Estimates from a network trained on simulations for materials that may not exist (not calculations)

* Be$_4$B$_6$O$_{13}$ (space group I$\bar{4}$3m): ML-r2SCAN hole mass 4.0 m_e
* SiGe$_2$F (space group C2/m): ML-r2SCAN+rVV10 hole mass 0.37 m_e